Estimated by a model fitted to DFT

cubic YIr2(110) on orthorhombic Ti3B4(001); estimated r2SCAN+rVV10; work of separation (WoS) 4.34 J/m^2
cubic PaN(111) on triclinic In4Sn3O12(01-1); estimated r2SCAN+rVV10 (remark: this method failed a lab check: work of separation); work of separation (WoS) 6.84 J/m^2
cubic SrO(100) on cubic Cu3TaS4(100); estimated r2SCAN+rVV10; work of separation (WoS) 0.96 J/m^2
cubic PbSe(110) on orthorhombic Zn2SnO4(100) [spinel (110)]; estimated r2SCAN+rVV10; work of separation (WoS) 1.19 J/m^2
Be(0001) bonded to Ti-terminated tetragonal perovskite-type PbTiO3(100); estimated r2SCAN+rVV10 (remark: this method failed a lab check: a work of adhesion's change between two substrates); interfacial cleavage energy 1.18 J/m^2
Pm-3m TbZn(110) on P63/m Nb3Te4(10-10); estimated r2SCAN+rVV10; work of separation (WoS) 1.73 J/m^2
monoclinic TaON(100) on HfO2(100) [Pca21]; estimated r2SCAN+rVV10; work of separation (WoS) 3.11 J/m^2
cubic Ti3AlN(100) on rhombohedral CsGeI3(11-20); estimated r2SCAN+rVV10 (remark: this method failed a lab check: work of separation); work of separation (WoS) 1.66 J/m^2
I4/mcm Mo5Si3(110) on I-42m Cu2CdSiTe4(110); estimated r2SCAN+rVV10 (remark: this method failed a lab check: work of separation); work of separation (WoS) 2.19 J/m^2
TiN(001) bonded to Ga-terminated 211 MAX-type Ti2GaC(0001); estimated r2SCAN+rVV10 (remark: this method has passed no lab check, and failed one on pairs that react); interfacial cleavage energy 1.45 J/m^2
Sr(111) on Na2O(111) (antifluorite structure); estimated r2SCAN+rVV10 (remark: this method failed a lab check: a work of adhesion's change between two substrates); interfacial cleavage energy 0.36 J/m^2
rhombohedral Bi2Te2S(0001) on hexagonal WS2(0001); estimated r2SCAN+rVV10; work of separation (WoS) 0.26 J/m^2
cubic Ni3Si(100) on cubic ScRh3(110); estimated r2SCAN+rVV10; work of separation (WoS) 4.29 J/m^2
I4/mcm CuAl2(211) on Fm-3m Ag(110); estimated r2SCAN+rVV10; work of separation (WoS) 2.16 J/m^2
hexagonal Zr5Ge3(10-10) on tetragonal Mo5Si3(110); estimated r2SCAN+rVV10; work of separation (WoS) 3.87 J/m^2
cubic Cu(110) on cubic Nb3Ge(100); estimated r2SCAN+rVV10; work of separation (WoS) 3.59 J/m^2